Properties predicted by machine learning for real and hypothetical materials (not first-principles results).

SrCaMn2Co2Ge4 (P-3m1) / ML-DFT-r2SCAN / plasma frequency: 2.95 eV